Rough figures, taken from calculations and perturbed at random

crystal; space group; system; functional; remark; result
GaN (gallium(III) nitride); -; cadmium-indium pair (CdGa–InGa); approximate HSE06; -; charge-state transition level (+1/0) referenced to the VBM 0.37 eV
monoclinic hafnium dioxide; -; aluminum-calcium pair (AlHf–CaHf); approximate HSE06; "the host may rearrange around Al_Hf–Ca_Hf(0); the host may rearrange around Al_Hf–Ca_Hf(-1)"; charge-state transition level (0/-1) referenced to the VBM 0.94 eV
low quartz (silicon dioxide); -; magnesium-fluorine pair (Mg_{Si}–F_{i}); approximate HSE06; "Mg_Si–F_i(+1) can rearrange into a lower defect; the host may rearrange around Mg_Si–F_i(+1); Mg_Si–F_i can rearrange into a lower defect; the host may rearrange around Mg_Si(+1); a lower state of Mg_Si(+1) may be missing; F_i can rearrange into a lower defect"; binding energy Eb for (Mg_{Si}-F_{i})• formed from Mg_{Si}• + F_{i}× (positive = bound) 1.57 eV
alpha-Al2O3; R-3c; Ti on Al's site next to Zr on Al's site; approximate HSE06; -; charge-state transition level (+1/0) referenced to the VBM 5.18 eV